Machine-learning estimates, not calculations

I-43d Sc4C3(110) on P2/c MgWO4(110) by surrogate r2SCAN+rVV10 => ideal work of separation 3.25 J/m2
MnAl(001) [P4/mmm] grown on YPt2(111) [Fd-3m] by surrogate r2SCAN+rVV10 => ideal work of separation 3.57 J/m2